Estimates from a network trained on simulations for real and hypothetical materials.

CaNi4O8 [R-3m] by ML-r2SCAN+U => vibrational free energy (298 K) 62 meV/atom
CdNi3O6Ti [R3] by ML-r²SCAN => vibrational free energy (298 K) 36 meV/atom
CGa2NSm6 [R-3m] by ML-r²SCAN => vibrational free energy (298 K) -35 meV/atom
F11GdHf2 [Ibam] by ML-r²SCAN => vibrational free energy (298 K) 11 meV/atom
Ca3Cl4Zn2 [C2/m] by ML-r²SCAN => vibrational free energy (298 K) -30 meV/atom
Al2CaO4 [Cccm] by ML-r²SCAN => vibrational free energy (298 K) 61 meV/atom
B3H4LiN7O [P-1] by ML-r2SCAN+rVV10 => vibrational free energy (298 K) 168 meV/atom
MoO4Ra [P6122] by ML-r²SCAN => vibrational free energy (298 K) 14 meV/atom